Machine-learning estimates, not calculations

## Fd-3m YNi2(111) on Fddd TiSi2(010)
ML-predicted r2SCAN+rVV10 results
W$_{sep}$: 3.7 J m⁻²

## tetragonal Sr$_2$Nb$_5$O$_9$(001)/α-V$_3$S(110)
ML-predicted r2SCAN+rVV10 results
W$_{sep}$: 2 J m⁻²

## CsCl-type TbZn(110)/trigonal GaPO$_4$(10$\bar{1}$0)
ML-predicted r2SCAN+rVV10 results
remark: this method failed a lab check: work of separation
W$_{sep}$: 1.7 J m⁻²

## I4/mmm VNi3(001) on Fm-3m RbBr(100)
ML-predicted r2SCAN+rVV10 results
remark: this method failed a lab check: work of separation
W$_{sep}$: 0.6 J m⁻²

## L12 VRh$_3$(110)/orthorhombic Sr$_2$Si(100)
ML-predicted r2SCAN+rVV10 results
remark: this method failed a lab check: work of separation
W$_{sep}$: 2.8 J m⁻²

## cubic FeNi$_3$(110)/rhombohedral GeTe(11$\bar{2}$0)
ML-predicted r2SCAN+rVV10 results
remark: this method failed a lab check: work of separation
W$_{sep}$: 2.6 J m⁻²

## SiO$_2$(101) (α-cristobalite structure) covered by Ta(110)
ML-predicted r2SCAN+rVV10 results
remark: this method failed a lab check: a work of adhesion's change between two substrates
W$_{sep}$: 0.9 J m⁻²

## P63/mmc MoSe2(0001) on Pnma SrSnO3(001)
ML-predicted r2SCAN+rVV10 results
W$_{sep}$: 0.4 J m⁻²

## vacancy-ordered double perovskite Cs$_2$ZrCl$_6$(110)/X$_1$-La$_2$SiO$_5$(100)
ML-predicted r2SCAN+rVV10 results
W$_{sep}$: 0.3 J m⁻²

## C15 YNi$_2$(110)/cubic SrTl(111)
ML-predicted r2SCAN+rVV10 results
W$_{sep}$: 2.1 J m⁻²

## fcc Au(111)/orthorhombic TlF(100)
ML-predicted r2SCAN+rVV10 results
remark: this method failed a lab check: work of separation
W$_{sep}$: 0.6 J m⁻²

## B2 VTc(110)/trigonal SiO$_2$(10$\bar{1}$1)
ML-predicted r2SCAN+rVV10 results
remark: this method failed a lab check: work of separation
W$_{sep}$: 2.6 J m⁻²

## CsCl-type HoHg(100)/TaN(10$\bar{1}$0) [P$\bar{6}$2m]
ML-predicted r2SCAN+rVV10 results
W$_{sep}$: 4 J m⁻²

## Im-3m Ra(110) on Cmcm HfSi2(021)
ML-predicted r2SCAN+rVV10 results
W$_{sep}$: 1.7 J m⁻²

## rhombohedral RbYS$_2$(10$\bar{1}$4)/orthorhombic As$_2$O$_5$(100)
ML-predicted r2SCAN+rVV10 results
W$_{sep}$: 1.5 J m⁻²

## orthorhombic InS(100)/cubic FeS$_2$(100)
ML-predicted r2SCAN+rVV10 results
W$_{sep}$: 0.6 J m⁻²